Estimates, from a fitted model

# ML-estimated volume per atom [Å³ per atom]
BaV₄Se₉ is 22.6
HfCr0.36Al1.64 is 17.15
Ti₅SiB₂ is 13.47
Sc₂Zn₃Bi₄Se₁₂ is 25.8
Mn₈Ag₃O₁₀ is 12.10
Mg₃₂Ti₁₆O₆₅ is 10.56
Pr₆BN₂₃ is 14.81
Sr₂YSbS₆ is 24.6
VC₈I₂NCl₈O₂ is 23.0
LiMo₂As₃O₁₃ is 13.12
H₇Ir₂C₆NO₉ is 12.40
Ba₂NdZn₃Pb₂O₈ is 15.61
RbCoBr₃ is 29.5
Ba2BBrN2 is 24.7
ErAgS₂ (Pnma) is 22.3
KLiYb₂F₈ is 13.27